Estimates, from a fitted model

For each compound: ML-estimated maximum zone-centre phonon frequency [cm⁻¹]; ML-estimated bulk modulus [gigapascals]; ML-estimated heat of formation [eV/atom]; ML-estimated heat conductivity [W/(m K)]; ML-estimated volume per atom [Å³ per atom]
Gd0.02Yb0.98I3 (R-3): 160 13.3 -1.53 0.80 42.3
Mg2As0.71P1.29O7: 1200 112 -2.65 3.82 11.07
LiGe2B2 (F222): 740 88 -0.10 17.0 13.16
CaHN (P6/m): 3100 53 -0.85 6.0 12.72
MgC2N2O2: 2100 65 -1.11 5.9 10.61
Sc2Se3: 280 56 -1.91 2.88 23.9
Na0.3K0.7InS2 (#166): 300 42.9 -1.13 1.63 23.5
GdGa3(BiO3)4 (#155): 740 94 -1.92 1.31 14.31
Rb3Si2Ge9Sb3O31: 1000 76 -2.04 2.42 14.75
Pt5.95Pd1.05In: 210 236 -0.22 35.8 15.38
As2HO5: 2100 46.3 -1.31 3.28 11.57
Ru3Si0.77Sb0.23: 370 260 -0.22 10.7 13.74
EuZn2S3: 320 57 -1.48 2.02 21.6
LiP(SiO3)2 (#15): 1200 64 -2.80 3.41 11.70
GdTlS2: 250 46.8 -1.66 1.16 26.2
DyTiO3: 640 168 -3.58 3.10 11.59